These calculated values have been blurred a little, so none is exact

BN (space group F-43m), first-neighbour pair formed by C substituting for N and the C-on-B substitution; approximate HSE06 (remark: at or just beyond a band edge in HSE06); transition level above valence band (0/-2) 5.87 eV
baddeleyite (ZrO2), C on O's site next to C on O's site; approximate HSE06 (remark: a level of C_O–C_O may be missing); energy of the -2/-4 transition above the valence band top 4.61 eV
alpha-quartz GeO2, Y replacing a Ge atom beside a Hf atom occupying a Ge site; approximate HSE06 (remark: Hf_Ge–Y_Ge(0) is lower with its parts further apart; Hf_Ge–Y_Ge(-1) is lower with its parts further apart); ε(0/-1) above the valence band maximum 1.76 eV
Hf0.5Zr0.5O2 in hafnia's polar orthorhombic form, with Hf and Zr in alternate (001) planes, substitutional Si on the Hf site paired with substitutional La on the Hf site at nearest-neighbour distance; approximate HSE06 (remark: the host may rearrange around La_Hf–Si_Hf(+1); the host may rearrange around La_Hf–Si_Hf(+2)); thermodynamic +2/+1 level above the valence band 0.74 eV
2H-MoS2 (space group P63/mmc), F on S's site next to Re on Mo's site; approximate HSE06; energy of the 0/-1 transition above the valence band top 1.96 eV
w-AlN, complex of Y at a site normally held by Al and the N interstitial at nearest-neighbour separation; approximate HSE06; thermodynamic charge transition level (+2/+1) from the valence band 1.1 eV
monoclinic HfO2 (space group P21/c), interstitial Cu; approximate HSE06; ε(+3/+2) referenced to the valence band edge 0.87 eV
cubic Y2O3 (space group Ia-3), vacant O site with the Hf-on-Y substitution as its nearest neighbour; approximate HSE06; ε(+2/+1) − E_V 3.5 eV